Surrogate-model predictions for known or invented materials.

Calculations on GaZnCa₂ (Amm2) with ML-r2SCAN meta-GGA yield a reflectance at a wavelength of 550 nm of 61.0 %.
Calculations on Pt₂SSi (P2₁/m) with ML-r2SCAN meta-GGA yield a reflectance at a wavelength of 550 nm of 43.1 %.
With ML-r2SCAN meta-GGA, we obtain for Au₃Ni₂Ga₁₂ZnSr₆ (Amm2) a reflectance at a wavelength of 550 nm of 53.6 %.
With ML-r2SCAN meta-GGA, we obtain for Ba₂AgGe₂Au₂ (Cmcm) a reflectance at a wavelength of 550 nm of 42.3 %.
With ML-r2SCAN meta-GGA, we obtain for RhMnHf₂ (Fm-3m) a reflectance at a wavelength of 550 nm of 51.3 %.
Calculations on V₃Ac₄Sr₂O₂ (P4/nmm) with ML-r2SCAN meta-GGA yield a reflectance at a wavelength of 550 nm of 50.5 %.
With ML-r2SCAN+rVV10, we obtain for Bi₂AuCa (P4/nmm) a reflectance at a wavelength of 550 nm of 56.3 %.
Calculations on ZnCu₄Th (P6₃mc) with ML-r2SCAN meta-GGA yield a reflectance at a wavelength of 550 nm of 62.2 %.